Estimates, from a fitted model

For each compound: ML-estimated Debye temperature θ_D [K]; ML-estimated total thermal conductivity [W/(m K)]; ML-estimated enthalpy of formation [eV atom⁻¹]; ML-estimated volume per atom [Å³]; ML-estimated hardness [GPa]
Ni6Cr6C: 481 3.90 -0.08 11.08 8.1
Ni₀.₁Mo₀.₉C: 697 23.9 -0.16 10.28 23.4
AlMoP: 514 11.0 -0.63 14.37 7.2
Fe₁.₁₁Rh₀.₈₉: 369 47.6 -0.13 13.24 2.74
RuSiMo: 489 12.8 -0.50 13.69 9.7
BaNi₂As₁.₀₁P₀.₉₉ (I4/mmm): 269 15.1 -0.80 19.19 4.63
TmB2N: 564 25.3 -1.15 10.09 19.8
TbSbRh (I4/mmm): 246 9.0 -1.04 21.1 4.62